Estimated by a model fitted to DFT

Calculations on tetragonal TiGa3(101)/orthorhombic K2PtS2(011) with estimated r2SCAN+rVV10 (remark: this method failed a lab check: work of separation) yield a work of separation (WoS) of 0.7 J m-2.

Calculations on Fm-3m Ag(100) on Fm-3m RbI(100) with estimated r2SCAN+rVV10 (remark: this method failed a lab check: work of separation) yield a work of separation (WoS) of 0.4 J m-2.

Calculations on hexagonal Pd2Ge(10-10)/cubic SrTl(110) with estimated r2SCAN+rVV10 yield a work of separation (WoS) of 2.3 J m-2.

With estimated r2SCAN+rVV10, we obtain for rhombohedral Pt3Te4(0001)/M-NdNbO4(22-1) (remark: this method failed a lab check: work of separation) a work of separation (WoS) of 0.5 J m-2.

Calculations on D8m W5Si3(110)/tetragonal ZrSiSe(001) with estimated r2SCAN+rVV10 yield a work of separation (WoS) of 1.1 J m-2.

Calculations on ReO3-type UO3(100)/zinc-blende BN(100) with estimated r2SCAN+rVV10 yield a work of separation (WoS) of 1.8 J m-2.

With estimated r2SCAN+rVV10, we obtain for orthorhombic MoP2(010)/hexagonal Nb5N6(10-12) a work of separation (WoS) of 1.4 J m-2.

With estimated r2SCAN+rVV10, we obtain for Chevrel-phase Mo3Te4(10-11)/B2 SmRh(100) a work of separation (WoS) of 2.3 J m-2.